compound	method	result
film of barium zinc oxysulfide (010) on arsenic triselenide (010)	ML-r²SCAN+rVV10 with HSE06 band edges	valence band discontinuity ΔEv (positive if higher in BaZnOS) -0.62 eV
film of SnF3 (110) on tetragonal germanium dioxide (110)	ML-r²SCAN+rVV10 with HSE06 band edges	valence band discontinuity ΔEv (positive if higher in SnF3) 1.03 eV
film of platinum dioxide (010) on gallium phosphide (110)	ML-r²SCAN+rVV10 with HSE06 band edges	valence band discontinuity ΔEv (positive if higher in PtO2) -0.44 eV
film of orthorhombic barium titanate (010) on yttrium oxide (110), coincidence cell 2	ML-r²SCAN+rVV10 with HSE06 band edges	valence band discontinuity ΔEv (positive if higher in BaTiO3) -0.02 eV